ML estimates

[ML-DFT (r2SCAN)] CdSr3O4 [No. 8]: largest longitudinal piezoelectric modulus d = 21.6 pC/N
[ML-r2SCAN+rVV10 and r2SCAN] Ag2GaAlTe4 [I-42m]: largest longitudinal piezoelectric modulus d = 1.5 pC/N
[ML-r2SCAN+rVV10 and r2SCAN] Sr2AcScS5 [No. 36]: largest longitudinal piezoelectric modulus d = 11.0 pC/N
[ML-DFT (r2SCAN)] GaB2N3 [No. 8]: largest longitudinal piezoelectric modulus d = 2.5 pC/N